# Neural-network predictions for possibly hypothetical materials (not calculations)

Sr2B2Cl3O2F3 (C2/c)
functional: ML-r²SCAN
m_h: 4.8 mₑ